ML estimates for real and hypothetical materials:

compound; symmetry; case; theory; result
In5Ge3; I4/mcm; (100) surface; an ML model of the study of adsorption in HSE06 (starting from r2SCAN's structures); hybrid-DFT (HSE06) adsorption energy for *F -0.44 eV
TcMn2B; Pnma; (110) surface; an ML model of the study of adsorption in HSE06 (starting from r2SCAN+rVV10's structures); hybrid-DFT (HSE06) adsorption energy for *S -2.59 eV
LiInTe₂; I4̄2d; (110) surface; an ML model of the study of adsorption in HSE06+D4 (starting from r2SCAN's structures); energy of adsorption of CO from the D4-corrected HSE06 hybrid functional -0.41 eV
Y2MgCu16; R3m; (10-11) surface; ML-RPBE; energy of oxygen adsorption with the revised Perdew–Burke–Ernzerhof (RPBE) functional -1.02 eV
Al7FeCu5Si14Pd13; Pmc21; (110) surface; ML-DFT (r2SCAN); Ead of O using r²SCAN -1.36 eV
La₃Zr₂TiSb₆Rh₆; P4̄m2; (001) surface; ML-RPBE; energy of hydrogen adsorption with the revised Perdew–Burke–Ernzerhof (RPBE) functional -0.19 eV
NbNiGe; Pnma; (001) surface; an ML model of the study of adsorption in HSE06+D4 (starting from r2SCAN+rVV10's structures); energy of adsorption of CO from the D4-corrected HSE06 hybrid functional -2.36 eV
C₉H₁₄Cl₆N₂O₄; P2₁; (001) surface; ML-RPBE; energy of oxygen adsorption with the revised Perdew–Burke–Ernzerhof (RPBE) functional 2.58 eV
Mn₄ZnBi₃; P6₃/mmc; (101̄1) surface; ML-RPBE; energy of hydrogen adsorption with the revised Perdew–Burke–Ernzerhof (RPBE) functional -0.13 eV
Co₅GaAl₂B₂; P4/mbm; (110) surface; ML-RPBE; energy of oxygen adsorption with the revised Perdew–Burke–Ernzerhof (RPBE) functional -0.70 eV
MnVN₂; R3̄m; (101̄1) surface; ML-RPBE; OH adsorption energy (RPBE) -0.66 eV
Cu₆AsPSe₈; P4̄3m; (210) surface; ML-BEEF-vdW, on RPBE's structures; ΔE_ads of H* (DFT, BEEF-vdW) -0.30 eV
HfGe₆Al; Fm3̄m; (111) surface; ML-RPBE; energy of carbon adsorption with the revised Perdew–Burke–Ernzerhof (RPBE) functional 3.26 eV
Ti5SiSb2; I4/mcm; (101) surface; an ML model of the study of adsorption in HSE06 (starting from r2SCAN's structures); hybrid-DFT (HSE06) adsorption energy for *O -3.24 eV
FePt; R3̄m; (0001) surface; an ML model of the study of adsorption in HSE06 (starting from r2SCAN's structures); hybrid-DFT (HSE06) adsorption energy for *H -0.13 eV
Y₄Sn₂C; I4/mmm; (001) surface; ML-RPBE; energy of sulfur adsorption with the revised Perdew–Burke–Ernzerhof (RPBE) functional -1.39 eV
Ta35WN18; P1; (10-1) surface; ML-RPBE; energy of nitrogen adsorption with the revised Perdew–Burke–Ernzerhof (RPBE) functional -2.20 eV
Pd₅AgAs; P4/mmm; (001) surface; ML-DFT (r2SCAN); Ead of S using r²SCAN -1.68 eV
Mn₄As₅S₄; F4̄3m; (100) surface; ML-RPBE; energy of nitrogen adsorption with the revised Perdew–Burke–Ernzerhof (RPBE) functional 1.25 eV
MgFe₂S₄; Fd3̄m; (100) surface; an ML model of the study of adsorption in HSE06 (starting from r2SCAN's structures); hybrid-DFT (HSE06) adsorption energy for *O 1.84 eV
CaRhZn11; C2/m; (110) surface; an ML model of the study of adsorption in HSE06+D4 (starting from r2SCAN+rVV10's structures); energy of adsorption of sulfur from D4-corrected HSE06 -1.91 eV
V₃NiP; Cmcm; (131) surface; ML-RPBE; energy of nitrogen adsorption with the revised Perdew–Burke–Ernzerhof (RPBE) functional -1.97 eV
Au2CuH2; I4/mmm; (001) surface; ML-RPBE; energy of hydrogen adsorption with the revised Perdew–Burke–Ernzerhof (RPBE) functional 0.16 eV
MnFe2B4; Immm; (150) surface; ML-DFT (r2SCAN); Ead of H using r²SCAN -0.39 eV
Ca₂MnZr₇P₃; I4̄m2; (116) surface; ML-RPBE; energy of nitrogen adsorption with the revised Perdew–Burke–Ernzerhof (RPBE) functional -2.59 eV
La₅Mg₂Ru₃; I2₁3; (110) surface; an ML model of the study of adsorption in HSE06 (starting from r2SCAN's structures); energy of adsorption of OH from the Heyd–Scuseria–Ernzerhof (HSE06) functional -2.07 eV
ErNi4P2; P42/mnm; (001) surface; ML-DFT (r2SCAN); Ead of H using r²SCAN -0.82 eV
CuV4Se8; F-43m; (100) surface; ML-RPBE; energy of oxygen adsorption with the revised Perdew–Burke–Ernzerhof (RPBE) functional 0.67 eV
Sr₂GdWO₆; C2/m; (101̄) surface; ML-RPBE; OH adsorption energy (RPBE) -1.61 eV
MnPt3Ga2; C2/m; (110) surface; an ML model of the study of adsorption in HSE06 (starting from r2SCAN's structures); hybrid-DFT (HSE06) adsorption energy for *H -0.40 eV
Sc4Sb3; I-43d; (211) surface; ML-RPBE; energy of hydrogen adsorption with the revised Perdew–Burke–Ernzerhof (RPBE) functional -0.89 eV
Hf₃NiSi₃; C2/m; (001) surface; ML-RPBE; OH adsorption energy (RPBE) -1.37 eV